Properties predicted by machine learning for real and hypothetical materials (not calculations)

We ran ML-r²SCAN+rVV10 on Pnnm FeSe2(101) on P2/c MgWO4(010) and found that its interface dipole is 0.16 eV. When P-3m1 MgO2H2(0001) on Fm-3m Rb2Se(111) is calculated with ML-r²SCAN+rVV10, the interface dipole is -0.44 eV. We ran ML-r²SCAN+rVV10 on Ca2SiO4(010) (Pnma) grown on ScAlN2(100) (Pmc2_1) [wurtzite (11-20)] and found that its interface dipole is -1.35 eV. We ran ML-r²SCAN+rVV10 on ScNiSb(110) (F-43m) grown on BaCu2Se2(001) (Pnma) and found that its interface dipole is -0.71 eV.